Every entry in this file is a machine-learned estimate of what the listed functional would return, not a calculated or measured result. Some random noise has been added.

The surrogate r2SCAN data give the interface segregation energy (lowest-energy interface site minus semiconductor bulk site) for Sb on the Si sublattice at the boundary between SiGe(001) and a film of HfSi2 (C49) (remark: an idealized interface) as -1.5 eV.
With exchange and correlation described by surrogate r2SCAN, the dopant segregation energy (positive if the dopant prefers the semiconductor interior to every interface site) for the B interstitial at the plane of contact between YIr and Si(001) (remark: an idealized interface) is -3.6 eV.
If you need the interface segregation energy (referenced to the dopant inside the semiconductor, negative if the best interface site attracts it) for Ni at an interstitial site at the buried interface of Er5Si3-covered SiGe(001) (remark: an idealized interface), surrogate r2SCAN gives about -1.60 eV.
Surrogate r2SCAN puts the bulk-to-interface transfer energy (dopant energy at the best interface site minus that in the semiconductor) for the Nb4N5 (relaxed from COD 1539323)/Si(001) interface with Al substituting for Si (remark: an idealized interface) at -1.16 eV.
Turning to a single Zn interstitial at the buried interface of Pt2Si-covered SiGe(001) (remark: an idealized interface), the surrogate r2SCAN bulk-to-interface segregation energy amounts to about -1.7 eV.
System: an extra N atom between lattice sites sitting between the CuAl2 film and the Ge(110) surface (remark: an idealized interface); functional: surrogate r2SCAN; interfacial dopant segregation energy: -3.9 eV.
Within surrogate r2SCAN, the segregation energy (dopant energy at the best interface site minus that inside the semiconductor) for Ni at an interstitial site placed at the Ti2Cu3-on-Si(110) interface (remark: an idealized interface) comes to -1.8 eV.
The predicted dopant segregation energy (positive if the dopant prefers the semiconductor interior to every interface site) for the NiB/Si(001) interface with the Mg-on-Si substitution (remark: an idealized interface), using surrogate r2SCAN, is about -2.19 eV.
Within the surrogate r2SCAN approximation, the best-site segregation energy (interface minus semiconductor interior) for the Ru_i defect at the interface between LaH2 (relaxed from COD 1538926) and Si(111) (remark: an idealized interface) takes the value -1.2 eV.
The surrogate r2SCAN result for the segregation energy (best interface site versus semiconductor bulk, negative values favour pile-up) of C substituting for Si at the amorphous Dy2O3/SiGe(001) interface (remark: an idealized interface; a learned potential made the glass) is -1.1 eV.
The table lists the surrogate r2SCAN dopant segregation energy (best interface site relative to the semiconductor interior, negative if the interface is preferred) for an interstitial Zr atom where TaNi2 meets Si(111) (remark: an idealized interface) as -1.8 eV.
Result for S at an interstitial site at the interface of SiGe3(001) with an overlayer of amorphous SiO2 (remark: an idealized interface; a learned potential made the glass), surrogate r2SCAN level, dopant segregation energy (positive if the dopant prefers the semiconductor interior to every interface site): -2.5 eV.
With surrogate r2SCAN, the solute segregation energy (energy with the dopant at its preferred interface site less that with it in the semiconductor) for an interface between TiIr (relaxed from COD 1523519) and Si(001) containing the Cr_i defect (remark: an idealized interface) is about -2.00 eV.
Method: surrogate r2SCAN; property: segregation energy (dopant energy at the best interface site minus that inside the semiconductor); structure: one N atom in an interstitial position located at the SiGe(110)/VGe2 boundary (remark: an idealized interface); value: -2.0 eV.
Note on a single B atom replacing Ge at an interface site in the Pt3Sn/Ge(001) stack (remark: an idealized interface): segregation energy (best interface site versus semiconductor bulk, negative values favour pile-up) with surrogate r2SCAN is -0.1 eV.
Modelling substitutional Bi on the Si site at the Sb (arsenic type)/Si(110) interface (remark: an idealized interface) with surrogate r2SCAN, one finds that the interface segregation energy is -1.23 eV.
Note that the surrogate r2SCAN best-site segregation energy for interstitial O at the SiGe(110) face beneath a layer of Nb (remark: an idealized interface) is -1.5 eV.
